Rough figures, taken from calculations and perturbed at random

1. wurtzite GaN (P63mc), C on N's site next to a vacancy of Ga: approximate HSE06 (remark: C_N–v_Ga(+2) can rearrange into a lower defect; C_N–v_Ga can rearrange into a lower defect) fixed-charge binding energy (q = +2) 5.12 eV
2. β-Ga2O3, C on O's site next to Zr on Ga's site: approximate HSE06 (remark: C_O–Zr_Ga(+5) has rearranged away from the named sites; C_O–Zr_Ga(+5) may not be converged) binding energy (positive if they attract) (C_O(+4) + Zr_Ga(+1) → C_O–Zr_Ga(+5)) -1.96 eV
3. hexagonal La2O3, Zr on the La sublattice in the first coordination shell of the La vacancy: approximate HSE06 (remark: the host may rearrange around Zr_La–v_La(0); the host may rearrange around v_La(-1)) reaction energy gain for Zr_La(+1) + v_La(-1) → Zr_La–v_La(0) 0.96 eV
4. 2H-MoS2 (P63/mmc), nearest-neighbour pair of P at a site normally held by S and the Se_S substitutional defect: approximate HSE06 (remark: P_S–Se_S(-1) has its parts in two layers) charge-neutral pair binding energy 0.03 eV
5. α-Al2O3, Ti on Al's site next to Y on Al's site: approximate HSE06 energy released by the reaction Ti_Al(+1) + Y_Al(+1) → Ti_Al–Y_Al(+2) 0.56 eV
6. α-quartz SiO2, S on O's site next to interstitial K: approximate HSE06 (remark: the host may rearrange around S_O–K_i(0)) neutral binding energy 0.39 eV
7. hafnon, HfSiO4, 1NN complex of the Ti-on-Hf substitution with a vacancy left by a missing O atom: approximate HSE06 complex binding energy, Ti_Hf(0) + v_O(0) → Ti_Hf–v_O(0) 0.52 eV
8. zircon, ZrSiO4, first-neighbour pair formed by the O vacancy and the F_O substitutional defect: approximate HSE06 (remark: the host may rearrange around F_O(-1)) binding energy (attraction positive) for F_O(-1) + v_O(-1) → F_O–v_O(-2) 0.4 eV
9. zinc-blende InP (F-43m), Mg on the In sublattice immediately neighbouring O occupying one P site: approximate HSE06 binding energy (Fermi level at the conduction band's bottom) 0.76 eV
10. wurtzite AlN, Hf on Al's site next to a vacancy of N: approximate HSE06 charge-conserving binding energy for Hf_Al(+1) + v_N(+1) → Hf_Al–v_N(+2) -0.73 eV
11. bixbyite In2O3, nearest-neighbour pair of substitutional F on the O site and C at a site normally held by O: approximate HSE06 binding energy of the +3 complex -0.37 eV
12. monoclinic ZrO2 (P21/c), substitutional germanium on the zirconium sublattice paired with niobium on the zirconium site: approximate HSE06 binding energy of the pair in charge state -2 0 eV
13. fluorite CaF2, La_Ca-La_Ca complex: approximate HSE06 energy lowering upon pairing, La_Ca(0) + La_Ca(+1) → La_Ca–La_Ca(+1) 0.33 eV
14. monoclinic HfO2 (P21/c), Ti on the Hf sublattice next to the Y_Hf substitutional defect: approximate HSE06 binding energy of the complex formed via Ti_Hf(0) + Y_Hf(-1) → Ti_Hf–Y_Hf(-1) 0.43 eV
15. diamond-cubic Ge (Fd-3m), Al on the Ge site paired with substitutional As on the Ge sublattice: approximate HSE06 energy released by the reaction Al_Ge(-1) + As_Ge(+1) → Al_Ge–As_Ge(0) 0.75 eV
16. cubic Y2O3, substitutional Ca on the Y sublattice paired with Ca on the Y site: approximate HSE06 energy lowering upon pairing, Ca_Y(0) + Ca_Y(0) → Ca_Y–Ca_Y(0) 0.86 eV